Surrogate-model predictions

According to ML-r2SCAN+rVV10, cubic LaRh2(111) on an orthorhombic RuAs2(010) substrate (remark: this method failed a lab check: work of separation) has an ideal work of separation of 2.5 J m-2.
At the ML-r2SCAN+rVV10 level, trigonal Ta2C(01-11) on a bcc V(100) substrate shows an ideal work of separation of 4.7 J m-2.
At the ML-r2SCAN+rVV10 level, Fm-3m Pt(111) on Fm-3m RaF2(111) (remark: this method failed a lab check: work of separation) shows an ideal work of separation of 1.8 J m-2.
At the ML-r2SCAN+rVV10 level, orthorhombic ScSi(010) on a cubic InP(111)A substrate (remark: this method failed a lab check: work of separation) shows an ideal work of separation of 1.6 J m-2.
According to ML-r2SCAN+rVV10, orthorhombic W2C(111) on a bcc Nb(110) substrate has an ideal work of separation of 4.7 J m-2.
According to ML-r2SCAN+rVV10, P6/mmm ScB2(10-11) on Ibam Ti6Ge5(011) has an ideal work of separation of 3 J m-2.
According to ML-r2SCAN+rVV10, hexagonal Mg(0001) on a hexagonal PbI2(0001) [4H polytype] substrate (remark: this method failed a lab check: work of separation) has an ideal work of separation of 0.2 J m-2.
At the ML-r2SCAN+rVV10 level, cubic BaMoO3(110) on a cubic ZrRh3(111) substrate shows an ideal work of separation of 2 J m-2.